At the ML-HSE06+SOC level, In0.8125Al0.1875P0.875Sb0.125/ZnS0.4375Te0.5625 on GaAs(001) shows a predicted bandgap of In0.8125Al0.1875P0.875Sb0.125 of 1.36 eV.
According to ML-r²SCAN, Ba7Sn2Bi9Pd11 in Pm has a stiffness coefficient c11 of 85 GPa.
At the ML-r2SCAN+rVV10 shifted to the HSE06 gap level, C30H34S8 in C2 shows a direct absorption coefficient at 589 nm of 0.2 per μm.
At the ML-r²SCAN level, Ti2V4W3 in P-3m1 shows a reflectivity at 633 nm of 54.9 %.
At the ML-r²SCAN level, ZnGe2F6 in P21/c shows a predicted SOC-corrected minimum direct gap of 5.09 eV.
At the ML-r²SCAN level, Ta2CoPtSn2 in I-42d (at 300 K) shows a heat-carrier mean free path (median) of 67 nm.
According to ML-r²SCAN, Ag2GaO(BO3) in P-3 has a centre of the most intense infrared absorption band of 1199 1/cm.
At the ML-r²SCAN level, VPt2Zn in P4/mmm shows an E_form (SOC) of -0.63 eV/atom.
At the ML-r2SCAN+U shifted to the HSE06 gap level, GaSnFeO6 in P4_2nm shows a 589 nm refractive index of 3.29.
At the ML-r²SCAN level, Sr2VO4F in C2/m shows an electronic polarizability αe of 11.7 Å³ per formula unit.
According to ML-r²SCAN, Rb2LiAlH6 in R-3m has a m*_DOS,h of 1.99 m_0.
At the ML-r2SCAN shifted to the HSE06 gap level, Be4Sb2O9 in P-3c1 shows a c-axis refractive index at 589 nm of 1.86.